Cu₄Au(121) (#87) | ML-r2SCAN | r²SCAN ΔE_ads(H) -0.3 eV
TiRh₂Au(111) (#123) | ML-RPBE | DFT-RPBE adsorption energy E_ads of H -0.6 eV
Ge₂BIr₂N(10-1) (#10) | ML-RPBE | DFT-RPBE adsorption energy E_ads of H -0.4 eV
UFe₂P₂(116) (#139) | an ML model of the study of adsorption in HSE06+D4 (starting from r²SCAN's structures) | E_ads of OH (HSE06+D4) -1.6 eV
LaTaMoC2N2 (Cmmm), (201) surface | ML-RPBE | DFT-RPBE adsorption energy E_ads of O -0.9 eV
Ca₄Fe₃CoP₄C₂(120) (#49) | ML-r2SCAN | adsorption energy of CO calculated with the r²SCAN functional -1.8 eV
Zr4IrZn (I422), (211) surface | ML-r2SCAN | r²SCAN ΔE_ads(F) -2.9 eV
CaPt3O6 (Cmmm), (021) surface | ML-r2SCAN | r²SCAN ΔE_ads(H) -1.5 eV